compound; symmetry; method; ε2 at 1.25 eV excluding the intraband (Drude) term
TiWCuGe; No. 186; ML-r2SCAN meta-GGA; 26
Au4Sn2Bi3; No. 12; ML-r²SCAN+rVV10; 44
PrHfScMn2P; No. 164; ML-r2SCAN meta-GGA; 26
Sc2SiAu2; No. 12; ML-r2SCAN meta-GGA; 24
PtZn5; No. 8; ML-r2SCAN meta-GGA; 26
Sc2AgZn; No. 123; ML-r2SCAN meta-GGA; 14
MgNiPd4Ga2; No. 123; ML-r2SCAN meta-GGA; 37
Sc6Cu3Ni2Pt; No. 12; ML-r2SCAN meta-GGA; 11
Pt4InTa3; No. 12; ML-r2SCAN meta-GGA; 34
SrIn3Ni2; No. 99; ML-r2SCAN meta-GGA; 21
YLa2Ir; No. 166; ML-r2SCAN meta-GGA; 28
Ge8Bi12P; No. 6; ML-r²SCAN+rVV10; 58
CaZn6Li6; No. 71; ML-r2SCAN meta-GGA; 24
TiPd5Au4; Cmmm; ML-r2SCAN meta-GGA; 44
RuRhSb6; C2/m; ML-r²SCAN+rVV10; 8
Sc2SnZn16; R3m; ML-r2SCAN meta-GGA; 36
Ti8RhPd3; No. 123; ML-r2SCAN meta-GGA; 35
Ni3Co2Au3; P-62m; ML-r2SCAN meta-GGA; 32
SrCaPdAl; No. 160; ML-r2SCAN meta-GGA; 12
Hf2Co3Ni4; No. 12; ML-r2SCAN meta-GGA; 38
Ti3Pd2Co3; No. 71; ML-r2SCAN meta-GGA; 27
SrMgSiNiGe; P4mm; ML-r2SCAN meta-GGA; 14
BaPd6Si4; No. 187; ML-r2SCAN meta-GGA; 26
Fe6Ru; No. 148; ML-r2SCAN meta-GGA; 31
NaSn; No. 63; ML-r2SCAN meta-GGA; 16
LaMg2In2; No. 139; ML-r2SCAN meta-GGA; 33
WNi4Pd; F-43m; ML-r2SCAN meta-GGA; 57
Rh8Au2Bi; C2/m; ML-r2SCAN meta-GGA; 60
ZnIr2; No. 194; ML-r2SCAN meta-GGA; 38
Sr2S; No. 129; ML-r2SCAN meta-GGA; 8
Rh3Ge; No. 225; ML-r2SCAN meta-GGA; 35
Y3BC3; No. 123; ML-r2SCAN meta-GGA; 9